Estimates, from a fitted model

compound | ML-estimated Debye characteristic temperature [K]
Eu3P6Pd20, 222
NiGe5, 337
TeTl2Sn2, 130
Dy2In16Si7, 207
Rb4Si23, 446
Sr5In4Bi5, 147
Cs5Ga23Mo21, 275
As10K2SiZn12, 252
Cd5Al3, 222
CoRuVPb, 240
Ba0.92Ni4Sn1.82Sb10.18, 253
BeMn2Si2, 642
SPd2Sn, 207
KFe1.8Os0.2As2, 228
Ce2In8Cu2Ni4Ir, 253
HfPbPt, 240
Ba2La(PbO2)4, 223
Ba10Sr8Te17Se, 184
CeSi20V2, 563
Co1.5Ni0.5As, 350
CaAg2P2, 271
Sr2Ti3(PO)2, 356
Co0.9Ni0.1RuNbSi, 350
TiPt2, 309